Predictions of a model fitted to DFT for possibly hypothetical materials.

* non-crystalline Fe₄₁Co₂₉Cr₁₇Ta₁₃: ML-r²SCAN (remark: a learned potential made the glass; the modulus is about 15% above a fully relaxed glass's) tensile modulus 147 GPa